Throughout this document, values are a machine-learned model's estimates of what the named functional would produce, not calculations or measurements. Some random noise has been added.

With ML-estimated r2SCAN, the segregation energy (minimum dopant energy over interface sites minus its energy within the semiconductor) for aluminum substituting for Si at the interface of Sc₂Pt on Si(110) (remark: an idealized interface) is about -1.3 eV.
Checked the ML-estimated HSE06 Eb (energy cost of separating the pair) for neutral pair from neutral constituents for the As_{Sb}-Mn_{i} associate in GaSb and got 0.8 eV.
Checked the ML-estimated r2SCAN dopant segregation energy (best interface site relative to the semiconductor interior, negative if the interface is preferred) for AuAl₂ (fluorite type) on Si(001) with an interstitial manganese atom at the interface (remark: an idealized interface) and got -2.1 eV.
The ML-estimated HSE06 prediction for the association energy (neutral defects, energy released on pairing) of a complex of Sb incorporated on the O sublattice and an interstitial F atom in C-type Y2O3 is 0.8 eV.
The ML-estimated HSE06 value of the binding energy (positive if they attract) (between neutral defects) for a complex of La at a substitutional site and Ag at an interstitial site (La_Ge–Ag_i) in α-germanium is 2.2 eV.
ML-estimated r2SCAN | one titanium atom in an interstitial position in the interfacial region of Mo₃Ge/Si(111) (remark: an idealized interface) | segregation energy | about -2.04 eV
The interstitial trapping energy that ML-estimated HSE06 assigns to oxygen at an interstitial site bound to a dopant-vacancy complex of composition Al2V in Ge (germanium) (remark: all defects neutral) is 3.5 eV.
